Rough figures, taken from calculations and perturbed at random

Within approximate DFT-HSE06, Cl on the O site neighboring N on the O site in β-Ga2O3 (C2/m) (remark: Cl_O–N_O(+4) may not be converged) is found to have a pairing energy ((Cl_O-N_O) (q = +4) formed from Cl_O (q = +1) + N_O (q = +3), > 0 is attractive) of -1.36 eV.
Be on the Si site neighboring a F interstitial defect in 4H-SiC was studied in approximate DFT-HSE06 (remark: Be_Si–F_i can rearrange into a lower defect), where its pairing energy (neutral pair from neutral constituents, > 0 is attractive) equals 4.22 eV.